Estimated by a model fitted to DFT

Task: estimate the ML-estimated HSE06 result for substitutional Re on the Hf site paired with one Co atom in an interstitial position at nearest-neighbour distance in monoclinic HfO2 in P21/c (remark: shallow levels aren't counted).
Answer: transition level below conduction band (0/-1) 1.07 eV

Q: What does ML-estimated r2SCAN give for the +1 state of P substituting O and migrating via a O vacancy in α-Al2O3?
A: The activation energy for migration is 2.8 eV.

Q: What does ML-estimated HSE06 give for Bi on C moving with a neighbouring V_C in the -1 charge state in SiC (3C)?
A: The migration enthalpy is 5.6 eV.